Machine-learning estimates, not calculations

P42/mnm TaO2(110) on P42/mnm IrO2(110) by ML-estimated r²SCAN+rVV10 → ideal work of separation 2.71 J/m^2
RuAl (110) in contact with Si-ended Ti₃SiC₂ (0001) (312 MAX structure) by ML-estimated r²SCAN+rVV10 (remark: this method has passed no lab check, and failed one on pairs that react) → ideal work of separation 4.51 J/m^2